Estimated by a model fitted to DFT

a trigonal SiO₂(101̄1)/MgWO₄(111̄) stack was studied in ML-estimated r2SCAN+rVV10, where its work of separation per unit area equals 1.8 J/m2.